Estimated by a model fitted to DFT

## P2₁/m titanium trisulfide (101)/R3̄m Sr₃P₂O₈ (011̄5) junction
ML-predicted r²SCAN+rVV10 results
work per unit area to separate the interface into two free surfaces: 0.45 J m-2

## Fm3̄m niobium nitride (100)/Fm3̄m Co₂MnGa (110) junction
ML-predicted r²SCAN+rVV10 results
work per unit area to separate the interface into two free surfaces: 2.78 J m-2

## Ti-terminated calcium titanate (010)/strontium (001) interface
ML-predicted r²SCAN+rVV10 results
remark: this method failed a lab check: a work of adhesion's change between two substrates
reversible work per unit area to separate the interface into two free surfaces: 1.73 J m-2

## Im3̄m radium (100)/Amm2 potassium niobate (010) junction
ML-predicted r²SCAN+rVV10 results
remark: this method failed a lab check: work of separation
work per unit area to separate the interface into two free surfaces: 0.92 J m-2

## Im-3m Li(100) on P4/mbm RbAlF4(001)
ML-predicted r²SCAN+rVV10 results
remark: this method failed a lab check: work of separation
work per unit area to separate the interface into two free surfaces: 0.24 J m-2

## Fm3̄m aluminum (111)/Fm3̄m gold (111) junction
ML-predicted r²SCAN+rVV10 results
work per unit area to separate the interface into two free surfaces: 2.78 J m-2

## I4/mmm indium (101)/Fm3̄m triiron aluminide (110) junction
ML-predicted r²SCAN+rVV10 results
work per unit area to separate the interface into two free surfaces: 2.23 J m-2

## P63/mmc NiSb(10-10) on Cmcm NbB(010)
ML-predicted r²SCAN+rVV10 results
work per unit area to separate the interface into two free surfaces: 2.92 J m-2